formula	symmetry	theory	result
Ca<sub>2</sub>Zn<sub>3</sub>Ni<sub>4</sub>SnMo<sub>3</sub>	Cmm2	ML-r2SCAN meta-GGA	plasma frequency ω<sub>p</sub> 2.24 eV
MnW3	Immm	ML-r2SCAN meta-GGA	intrinsic resistivity at 300 K 15.9 micro-ohm cm
CsAgAlSe3	C2/m	ML-r²SCAN+rVV10	formation energy -0.87 eV atom⁻¹
RbLiSi<sub>10</sub>O<sub>21</sub>	P2/c	ML-r²SCAN, without spin-orbit coupling, over all directions	electron effective mass m* 0.55 m_e